{"compound": "Mg5CoGa2", "space_group": "Pbam", "method": "ML-r2SCAN meta-GGA", "resistivity times mean free path along worst axis [×10⁻¹⁶ Ω m²]": 29}